Machine-learning estimates, not calculations

HfZrO4 (HZO) (Pc), C_{Zr}-Cr_{i}, alloy with ordered site occupancy / ML-predicted HSE06 / complex binding energy (energy released on pairing) for (C_{Zr}-Cr_{i})[-5] formed from C_{Zr}[-4] + Cr_{i}[-1]: 2.15 eV
cubic Y2O3 (Ia-3), Ni on Y's site next to a vacancy of O / surrogate HSE06 / complex binding energy (energy released on pairing) for (Ni_{Y}-V_{O})[-3] formed from Ni_{Y}[-3] + V_{O}[0]: 0.9 eV
sapphire (aluminum oxide), Ag_{Al}-La_{Al} / ML-predicted HSE06 / complex binding energy (energy released on pairing) for (Ag_{Al}-La_{Al})[+2] formed from Ag_{Al}[+1] + La_{Al}[+1]: 0.64 eV
zinc-blende gallium phosphide, Si_{Ga}-Co_{i} / ML-HSE06 / complex binding energy (energy released on pairing) for (Si_{Ga}-Co_{i})[+1] formed from Si_{Ga}[+1] + Co_{i}[0]: 0.1 eV
alpha-quartz GeO2 (P3121), Ti on Ge's site next to interstitial K / ML-HSE06 / complex binding energy (energy released on pairing) for neutral pair from neutral constituents: 0.25 eV
wurtzite AlN (P63mc), Mn on Al's site next to Zn on Al's site / ML-predicted HSE06 / complex binding energy (energy released on pairing) for (Mn_{Al}-Zn_{Al})[0] formed from Mn_{Al}[+1] + Zn_{Al}[-1]: 0.71 eV
bixbyite indium(III) oxide (Ia-3), S_{O}-Ti_{In} / estimated HSE06 / complex binding energy (energy released on pairing) for (S_{O}-Ti_{In})[+5] formed from S_{O}[+4] + Ti_{In}[+1]: -0.59 eV
monoclinic ZrO2 (P21/c), F on O's site next to Mo on Zr's site / ML-estimated HSE06 / complex binding energy (energy released on pairing) for Fermi level at the host's own trapped hole's level: -0.44 eV
MgO (magnesium oxide) (Fm-3m), substitutional fluorine impurity at the oxygen site neighboring the vanadium interstitial / surrogate HSE06 / complex binding energy (energy released on pairing) for (F_{O}-vanadium_{i})[+4] formed from F_{O}[+1] + vanadium_{i}[+3]: -1.3 eV
hexagonal boron nitride, defect pair of a Si dopant on a N site and a Zn dopant on a B site / ML-estimated HSE06 / complex binding energy (energy released on pairing) for (Si_{N}-Zn_{B})[+3] formed from Si_{N}[+2] + Zn_{B}[+1]: 5.02 eV
β-Ga2O3 (C2/m), C on Ga's site next to Li on Ga's site / ML-predicted HSE06 / complex binding energy (energy released on pairing) for (C_{Ga}-Li_{Ga})[+1] formed from C_{Ga}[+1] + Li_{Ga}[0]: 1.24 eV
diamond (carbon), Si_{C}-C_{i} / ML-HSE06 / complex binding energy (energy released on pairing) for (Si_{C}-C_{i})[-1] formed from Si_{C}[0] + C_{i}[-1]: 2.11 eV
wurtzite gallium nitride (P6_3mc), As_{Ga}-Li_{i} / surrogate HSE06 / complex binding energy (energy released on pairing) for neutral pair from neutral constituents: 0.4 eV
monoclinic HfO2 (P21/c), Si on O's site next to Ta on Hf's site / ML-predicted HSE06 / complex binding energy (energy released on pairing) for (Si_{O}-Ta_{Hf})[+7] formed from Si_{O}[+6] + Ta_{Hf}[+1]: -1.27 eV
rhombohedral LaAlO3 (R-3c), Cd on Al's site next to a vacancy of La / ML-estimated HSE06 / complex binding energy (energy released on pairing) for p-type limit, E_F = E_v: 0.82 eV
cuprite copper(I) oxide, Cl_{O}-Mn_{i} / ML-estimated HSE06 / complex binding energy (energy released on pairing) for (Cl_{O}-Mn_{i})[+1] formed from Cl_{O}[0] + Mn_{i}[+1]: 1.01 eV
4H-silicon carbide, Ge_{Si}-Be_{i} / surrogate HSE06 / complex binding energy (energy released on pairing) for (Ge_{Si}-Be_{i})[+2] formed from Ge_{Si}[0] + Be_{i}[+2]: 0.14 eV
alpha-quartz SiO2 (P3221), Cu on Si's site next to P on Si's site / ML-predicted HSE06 / complex binding energy (energy released on pairing) for n-type limit, E_F = E_c: -0.35 eV
diamond cubic silicon, Pd_{Si}-Mn_{i} / surrogate HSE06 / complex binding energy (energy released on pairing) for (Pd_{Si}-Mn_{i})[0] formed from Pd_{Si}[-1] + Mn_{i}[+1]: 1.46 eV
zinc-blende ZnS (F-43m), La_{Zn}-N_{i} / ML-predicted HSE06 / complex binding energy (energy released on pairing) for (La_{Zn}-N_{i})[+2] formed from La_{Zn}[+1] + N_{i}[+1]: -0.17 eV
ZnTe (zinc telluride) (F-43m), Fe_{Zn}-Mg_{Zn} / ML-estimated HSE06 / complex binding energy (energy released on pairing) for (Fe_{Zn}-Mg_{Zn})[0] formed from Fe_{Zn}[0] + Mg_{Zn}[0]: 0.1 eV
InGaZnO4 (IGZO) (P2/m), Sc_{Zn}-Si_{O}, alloy with ordered site occupancy / estimated HSE06 / complex binding energy (energy released on pairing) for (Sc_{Zn}-Si_{O})[+1] formed from Sc_{Zn}[+1] + Si_{O}[0]: 0.2 eV
zinc-blende indium phosphide (F-43m), P_{In}-Y_{In} / estimated HSE06 / complex binding energy (energy released on pairing) for n-type limit, E_F = E_c: 0.25 eV
HfSiO4 (I41/amd), Cd on Si's site next to Mg on Si's site / ML-predicted HSE06 / complex binding energy (energy released on pairing) for neutral pair from neutral constituents: 1.27 eV